# Learned estimates of DFT results for known or invented materials (not simulated directly)

With an ML model of a dielectric-dependent hybrid with spin–orbit coupling, we obtain for the potassium tantalate–barium stannate heterointerface (substrate: K0.5Ag0.5TaO3(001)) (remark: this method failed a lab check) a valence band step from BaSnO3 to KTaO3 of 0.3 eV.
With ML-r²SCAN with HSE06 band edges, we obtain for aluminum arsenide (001) with a niobium-tin overlayer (remark: this method failed a lab check) an electron barrier height of 0.8 eV.
Calculations on P63/mmc Er(0001) on Pnnm FeSe2(101) with ML-r²SCAN+rVV10 with HSE06 band edges (remark: this method failed a lab check; 4f levels left out) yield an electron barrier height of 1.0 eV.
Calculations on monoclinic Fe4 Ge2 N3 Sr2 Ti3 (space group Pm) with ML-r²SCAN yield a formation energy per atom of -0.8 eV per atom.
With ML-r²SCAN, we obtain for monoclinic Dy1 I3 O9 (space group Cc) a modulus of rigidity of 21 GPa.
Calculations on BaPrBiO4 (space group P21/c) with ML-r²SCAN (remark: without LO-TO splitting) yield a maximum zone-center phonon frequency (no LO-TO splitting) of 592 1/cm.
Calculations on disilicon dinitride oxide (010) (sinoite structure) covered by lead(111) with ML-r²SCAN+rVV10 with HSE06 band edges yield an electron barrier height of 4.3 eV.
Calculations on tetragonal Ba1 Cd2 Pd2 (space group I4/mmm) with ML-r²SCAN yield a bulk modulus B_0 of 63 GPa.